Machine-learning estimates, not calculations

Calculations on the B_Si-Mg_Si complex in 4H-SiC with ML-HSE06 yield a defect-pair binding energy for B_Si(-1) + Mg_Si(0) → B_Si–Mg_Si(-1) of 0.49 eV.